Approximate values from a learned model (not first-principles results).

We ran ML-r²SCAN+rVV10 on monoclinic SnAgTe3 (space group P2_1/m, monoclinic) and found that its visible light transmission (VLT) through a 10 nm film is 31.9 %.

We ran ML-r²SCAN on trigonal Sc3TiC2 (space group P-3m1, trigonal) and found that its 550 nm reflectance is 36.2 %.